Estimates from a network trained on simulations for materials that may not exist (not first-principles results):

crystal & symmetry & functional & Debye temperature from the mean lattice vibrational frequency [K] \\
\hline
monoclinic Mg$_8$PtAg$_2$ & C2/m, #12 & ML-DFT (r2SCAN) & 330 \\
cubic Ga$_7$InP$_8$ & F-43m, #216 & ML-DFT (r2SCAN) & 469 \\
orthorhombic MnSi$_7$SbP$_{12}$Os$_3$ & Pbca, #61 & ML-DFT (r2SCAN) & 591 \\
tetragonal LaMgSi$_2$ & I4$_1$/amd, #141 & ML-DFT (r2SCAN) & 405 \\
monoclinic Fe$_2$PdO$_5$ & C2/c, #15 & ML-r2SCAN+U & 724 \\
orthorhombic SrGeOSe & Pbcm, #57 & ML-DFT (r2SCAN) & 389 \\
BaCu2Se2 & Pnma & ML-DFT (r2SCAN) & 221 \\
monoclinic Na$_4$CdAs$_2$ & P2/m, #10 & ML-r2SCAN+rVV10 & 252 \\
CaMnRuF9 & P21/c & ML-r2SCAN+U & 544 \\
monoclinic Si$_2$H$_{10}$ZnF$_4$N$_2$ & P2$_1$/c, #14 & ML-r2SCAN+rVV10 & 1905 \\
CaZrF6 & R-3 & ML-DFT (r2SCAN) & 492 \\
LiSr3TaSe6 & R-3c & ML-DFT (r2SCAN) & 244 \\
Nb$_2$CP MAX phase & - & ML-DFT (r2SCAN) & 616 \\
tetragonal Cs$_{14}$Ga$_7$Cu$_2$B$_7$S$_{29}$ & I-4, #82 & ML-DFT (r2SCAN) & 443 \\
rhombohedral RbInI$_4$ & R3c, #161 & ML-r2SCAN+rVV10 & 146 \\
cubic NiCoIn$_4$Se$_8$ & F-43m, #216 & ML-DFT (r2SCAN) & 261 \\
monoclinic Ag$_5$AuF$_4$ & Cm, #8 & ML-DFT (r2SCAN) & 294 \\
orthorhombic Rb$_5$SnP$_3$ & Pnma, #62 & ML-DFT (r2SCAN) & 223 \\
orthorhombic HfNCl & Pmmn, #59 & ML-r2SCAN+rVV10 & 576 \\
tetragonal Ag$_2$CoS$_2$ & I4/mmm, #139 & ML-DFT (r2SCAN) & 306 \\
monoclinic NiSn(VO$_4$)$_2$ & P2$_1$/m, #11 & ML-r2SCAN+U & 780 \\
orthorhombic Y$_2$WO$_6$ & P2$_1$2$_1$2$_1$, #19 & ML-DFT (r2SCAN) & 686 \\
rhombohedral Zn$_2$Fe$_3$MoO$_8$ & R-3m, #166 & ML-r2SCAN+U & 661 \\
rhombohedral Ga$_6$MoO$_{12}$ & R-3, #148 & ML-DFT (r2SCAN) & 727 \\
monoclinic Ac$_3$Sb$_2$S$_4$ & C2/m, #12 & ML-r2SCAN+rVV10 & 276 \\
cubic K$_3$OCl & Pm-3m, #221 & ML-r2SCAN+rVV10 & 267 \\
rhombohedral CdTe & R3m, #160 & ML-r2SCAN+rVV10 & 190 \\
orthorhombic LiNb$_2$O$_5$ & Cmcm, #63 & ML-DFT (r2SCAN) & 695 \\
orthorhombic BiNaO$_3$ & Pnma, #62 & ML-DFT (r2SCAN) & 575 \\
orthorhombic FrReO$_4$ & Pnma, #62 & ML-DFT (r2SCAN) & 629 \\
triclinic NH$_4$FeBr$_3$ & P1, #1 & ML-DFT (r2SCAN) & 1524 \\
aragonite-type PrBO$_3$ & - & ML-DFT (r2SCAN) & 954 \\